Estimates, from a fitted model

Ta0.06W0.94 exhibits an ML-estimated elastic constant C11 of 654 GPa. By comparison, the ML-estimated elastic constant C11 of LiSrBaAs₂F₁₅ is 45.8 GPa.